Properties predicted by machine learning (not calculations).

FTe5 [P21/m], (1 0 3)-oriented surface by ML-r2SCAN → surface energy per unit area 0.1 J/m^2
nickel(II) niobate (NiNb2O6) [C2/c] by ML-r2SCAN+U → predicted E_gap 3.3 eV
Al0.9375Ga0.0625P/Al0.75Ga0.25As0.375P0.625 on GaAs(001) by ML-HSE06 + SOC (remark: this method failed a lab check) → conduction-band edge of Al0.75Ga0.25As0.375P0.625 above that of Al0.9375Ga0.0625P 0.2 eV
a-Si35.1La2.2O40.7N21.9 by ML-r2SCAN (remark: a learned potential made the glass) → formation energy per atom -2.2 eV per atom
TiAu5Al [P4/mmm] by ML-r2SCAN → Drude plasma energy ħΩ_p 4.1 eV
PdCoO2 (01-12)/InGaP2 (001) [zincblende (100)] interface by ML-r2SCAN+rVV10 with HSE06 band edges (remark: this method failed a lab check) → barrier height ΦBn 1.2 eV
single-layer ZrSe2 in contact with Cu (111) by ML-r2SCAN+rVV10 with HSE06 band edges (remark: this method failed a lab check) → barrier height ΦBn 0.2 eV
germanium(II) sulfide (GeS) [Pnma], substitutional Ni impurity at the Ge site by ML-HSE06 (remark: further charges may be stable) → trap level Et − Ev (0/1−) 1.0 eV
HfY6IrC10 [Pm], (0 0 1)-oriented surface by an ML model of the study of adsorption in HSE06+D4 (starting from r2SCAN's structures) → HSE06-D4 Ead of H -0.8 eV
a-Mg0.7Ga0.3O1.15 on top of GaN by ML-r2SCAN with hybrid band edges (remark: a learned potential made the glass; this method failed a lab check) → conduction-band edge of Mg0.7Ga0.3O1.15 above that of GaN 0.7 eV
Zr3Os3Te2B [P-62m], (20-21)-oriented surface by ML-r2SCAN → surface energy per unit area 1.5 J/m^2
In0.25Al0.75N/Al0.5625Ga0.4375N on AlN(10−10) by ML-HSE06 + SOC (remark: this method failed a lab check) → valence-band edge of In0.25Al0.75N above that of Al0.5625Ga0.4375N 0.3 eV